Approximate values from a learned model for known or invented materials (not calculations).

At the ML-DFT (r2SCAN) level, the cubic Sc₂TcIn(111) surface (Fm-3m) shows a surface formation energy of 1.5 J m⁻². According to ML-r2SCAN+rVV10 with HSE06 band edges, Mg on Ho's site in RbHoS2 (R-3m) (in the growth that favours it most) (remark: further charges may be stable) has a formation energy with the Fermi level at midgap of 0.2 eV. At the ML-DFT (r2SCAN) level, orthorhombic VNi₅Pt₆ (Cmmm) shows an enthalpy of formation of -0.3 eV per atom. According to ML-RPBE, the monoclinic Ca₄CrTaN₆(010) surface (Cm) has a H adsorption energy (RPBE) of -0.8 eV.